monoclinic YGaAl<sub>2</sub>S<sub>6</sub> [C2/c, #15], temp. 300 K by ML-r2SCAN+rVV10 → k<sub>L</sub> (no isotope scattering) 1.63 W m⁻¹ K⁻¹
orthorhombic Sr<sub>3</sub>NbAs<sub>3</sub>O [Pnma, #62], temp. 300 K by ML-r2SCAN+rVV10 → k<sub>L</sub> (no isotope scattering) 3.5 W m⁻¹ K⁻¹
triclinic Mg<sub>2</sub>FeSeO<sub>6</sub> [P1, #1], temp. 300 K by ML-r2SCAN+U → k<sub>L</sub> (no isotope scattering) 8.7 W m⁻¹ K⁻¹
spinel CdAl<sub>2</sub>Se<sub>4</sub>, temp. 300 K by ML-r2SCAN meta-GGA → k<sub>L</sub> (no isotope scattering) 4.7 W m⁻¹ K⁻¹
tetragonal KBaYWO<sub>6</sub> [P4<sub>2</sub>/mmc, #131], temp. 300 K by ML-r2SCAN+rVV10 → k<sub>L</sub> (no isotope scattering) 3.9 W m⁻¹ K⁻¹
orthorhombic BaTeF [Cmce, #64], temp. 300 K by ML-r2SCAN meta-GGA → k<sub>L</sub> (no isotope scattering) 1.39 W m⁻¹ K⁻¹
Li2Mo3Se4 [R-3], temperature: 300 by ML-r2SCAN meta-GGA → isotopically pure average lattice thermal conductivity at room temperature (r2SCAN, BTE) 2.38 W m⁻¹ K⁻¹
orthorhombic Be<sub>2</sub>GeO<sub>4</sub> [Pmn2<sub>1</sub>, #31] by ML-r2SCAN meta-GGA → isotopically pure average lattice thermal conductivity at room temperature (r2SCAN, BTE) 51 W m⁻¹ K⁻¹
MgCl3 [P-1], at 300 K by ML-r2SCAN+U+rVV10 → k<sub>L</sub> (no isotope scattering) 2.75 W m⁻¹ K⁻¹
orthorhombic Ge<sub>3</sub>SbP<sub>3</sub> [Pnma, #62], temperature: 300 by ML-r2SCAN meta-GGA → isotopically pure average lattice thermal conductivity at room temperature (r2SCAN, BTE) 12.7 W m⁻¹ K⁻¹
triclinic Ag<sub>2</sub>Be<sub>2</sub>SnS<sub>5</sub> [P1, #1] by ML-r2SCAN+rVV10 → isotopically pure average lattice thermal conductivity at room temperature (r2SCAN, BTE) 1.50 W m⁻¹ K⁻¹
rhombohedral BaPb<sub>2</sub>H<sub>2</sub>(CO<sub>3</sub>)<sub>2</sub> [R-3m, #166], temperature: 300 by ML-r2SCAN meta-GGA → isotopically pure average lattice thermal conductivity at room temperature (r2SCAN, BTE) 0.85 W m⁻¹ K⁻¹